Rough figures, taken from calculations and perturbed at random.

For the valence band offset (LaOCl relative to ZnSb2O6) of a tetragonal lanthanum oxychloride (001)/trirutile zinc antimonate (100) junction, approximate r²SCAN+rVV10 with HSE06 band edges yields about 1.4 eV.
For reference, the approximate r²SCAN+rVV10 with HSE06 band edges valence band offset (La4Ti3O12 relative to CaGeN2) for a rhombohedral La4Ti3O12(01-12)/chalcopyrite CaGeN2(101) junction is about -1.3 eV.
Entry for a rhombohedral ScAlCO(01-12)/rhombohedral TiNb3O6(11-20) junction: approximate r²SCAN+rVV10 with HSE06 band edges valence band offset (ScAlCO relative to TiNb3O6) = about 0.99 eV.
Using approximate r²SCAN+rVV10 with HSE06 band edges, we find that the valence band offset (PbTiO3 relative to SiC2N4) for Pm-3m PbTiO3(110) on Pn-3m SiC2N4(110) is 0.12 eV.
For Fm-3m GeTe(100) on P4/nmm CaHCl(001), the valence band offset (GeTe relative to CaHCl) at the approximate r²SCAN+rVV10 with HSE06 band edges level of theory is 3.0 eV.
With exchange and correlation described by approximate r²SCAN+rVV10 with HSE06 band edges, the valence band offset (YInO3 relative to PtS2) for a h-YInO3(11-20)/trigonal platinum disulfide (0001) junction is -0.52 eV.
Our approximate r²SCAN+rVV10 with HSE06 band edges estimate of the valence band offset (GeO2 relative to Ag2SO4) for a tetragonal germanium dioxide (100)/orthorhombic silver sulfate (111) junction is about -2.50 eV.
The short answer is that the approximate r²SCAN+rVV10 with HSE06 band edges valence band offset (ZrSe3 relative to LaAlO3) for a monoclinic zirconium triselenide (001)/cubic lanthanum aluminate (110) junction is about 1.21 eV.
Going by approximate r²SCAN+rVV10 with HSE06 band edges, the valence band offset (Rb2TeCl6 relative to SrO2) for a cubic rubidium hexachlorotellurate (100)/tetragonal strontium peroxide (001) junction should be about 0.07 eV.
For the valence band offset (InGaP2 relative to PbSe) of P-4m2 InGaP2(100) [zincblende (110)] on Fm-3m PbSe(100), approximate r²SCAN+rVV10 with HSE06 band edges yields about -0.6 eV.
The approximate r²SCAN+rVV10 with HSE06 band edges result for the valence band offset (CaAgAs relative to Sr2PdO3) of a hexagonal CaAgAs(0001)/orthorhombic Sr2PdO3(001) junction is 2.58 eV.
